TlBa2TaO6 (P1) was studied in ML-HSE06, on the structure from r2SCAN, where its optical dielectric constant equals 4.57. Within ML-HSE06 hybrid DFT, F substituting for O (FO) in InSbO$_{4}$ (P2$_{1}$/c) (remark: further charges may be stable) is found to have an ε(+/0) − E$_{v}$ of 2.73 eV. Ag(001) on LaOBr(001) (matlockite structure) was studied in ML-r2SCAN+rVV10 (remark: this method failed a lab check), where its reversible work per unit area to separate the interface into two free surfaces equals 0.38 J/m^2. Within ML-r2SCAN with HSE06 band edges, LaH$_{2}$ in contact with GaN(0001) (remark: this method failed a lab check) is found to have an E$_{c}$ − E$_{F}$ at the interface of 0.27 eV. Within ML-r2SCAN meta-GGA, KAlNH (P6$_{3}$mc) is found to have an E$_{f}$ of -0.66 eV atom⁻¹. Within ML-r2SCAN+rVV10 with HSE06 band edges, 1L h-BN/TiSe$_{2}$ (remark: this method failed a lab check) is found to have an E$_{c}$ − E$_{F}$ at the interface of 3.99 eV. ferroelectric orthorhombic ZrO$_{2}$(100) with a monoclinic Cu$_{2}$SiS$_{3}$(010) overlayer was studied in ML-r2SCAN+rVV10 with HSE06 band edges, where its valence-band edge of Cu$_{2}$SiS$_{3}$ above that of ZrO$_{2}$ equals 3.44 eV. a-Zn–Al–Mg–O (18.3 at.% Zn, 17.4 at.% Al, 10 at.% Mg and 54.3 at.% O) was studied in ML-r2SCAN meta-GGA (remark: a learned potential made the glass), where its predicted band gap (tail states included) equals 3.07 eV. A Te self-interstitial (Te$_{i}$) in BaSr$_{5}$Te$_{6}$ (C2/m) (in the growth that favours it most) was studied in ML-r2SCAN+rVV10 with HSE06 band edges (remark: further charges may be stable), where its midgap formation energy equals 1.83 eV. P63/mmc Lu(0001) on Fdd2 PdF4(010) was studied in ML-r2SCAN+rVV10 with HSE06 band edges (remark: this method failed a lab check), where its E$_{c}$ − E$_{F}$ at the interface equals 0.88 eV. Within ML-HSE06 hybrid DFT, Mg$_{4}$CdO$_{5}$(1 2 1) surface (I4/m) (from the bulk band edges) is found to have a VBM depth below vacuum of 5.49 eV. Within ML-HSE06 + SOC, the junction between InAs$_{0.6875}$P$_{0.25}$Sb$_{0.0625}$ and Ga$_{0.25}$Al$_{0.75}$Sb on a (110) GaSb substrate (remark: this method failed a lab check) is found to have a conduction-band edge of Al$_{0.75}$Ga$_{0.25}$Sb above that of InAs$_{0.6875}$P$_{0.25}$Sb$_{0.0625}$ of 1.34 eV. Within ML-r2SCAN+rVV10, Sr$_{2}$Tc$_{2}$F$_{13}$(11$\bar{2}$3) surface (P6$_{3}$/mmc) is found to have a VBM depth below vacuum of 7.13 eV. Within ML-r2SCAN meta-GGA, V6Mo (R-3) is found to have an elastic shear modulus of 42.3 GPa. Within ML-r2SCAN meta-GGA, Pd$_{2}$Ge in contact with BP(001) is found to have an interfacial energy γ of 1.13 J/m^2. Within ML-r2SCAN meta-GGA, Ba$_{7}$Hf$_{8}$MgCu$_{2}$Ni$_{14}$Sb$_{16}$ (P$\bar{1}$) is found to have an elastic shear modulus of 42.9 GPa. amorphous Zr71Pt18Ni8Cu3 was studied in ML-r2SCAN meta-GGA (remark: a learned potential made the glass; the modulus is about 15% above a fully relaxed glass's), where its modulus of elasticity equals 77 GPa. Mg9Fe2Pd8Pt2Au (C2/m) was studied in ML-r2SCAN meta-GGA, where its compression modulus equals 117 GPa. BiBTe$_{2}$ (R$\bar{3}$m) was studied in ML-r2SCAN meta-GGA, where its predicted energy band gap equals 0.00 eV. P63/mmc Ti2InN(0001) on P42/mnm MgSb2O6(101) was studied in ML-r2SCAN+rVV10 with HSE06 band edges (remark: this method failed a lab check), where its E$_{c}$ − E$_{F}$ at the interface equals -0.16 eV. Within ML-r2SCAN+rVV10, tetragonal GeO$_{2}$(110) with a face-centered cubic Ag(110) overlayer (remark: this method failed a lab check) is found to have a work per unit area to separate the interface into two free surfaces of 1.09 J/m^2. Within ML-r2SCAN meta-GGA, a-Ba–Mg–Si–O (23.6 at.% Ba, 12.7 at.% Mg, 9.1 at.% Si and 54.5 at.% O) (remark: a learned potential made the glass) is found to have an energy of formation per atom of -2.97 eV atom⁻¹. Cu$_{3}$Cr$_{4}$Te$_{8}$(1 1 0) surface (Imm2) was studied in ML-RPBE, where its E$_{ads}$ of OH (RPBE) equals 0.22 eV. Within ML-r2SCAN meta-GGA, TlFe$_{2}$F$_{9}$ (P$\bar{3}$c1) is found to have an optical dielectric constant calculated with r2SCAN of 2.78.